## MnCrVO4 [Pnma]
ML-HSE06, on the structure from r2SCAN+U results
electronic permittivity: 5.1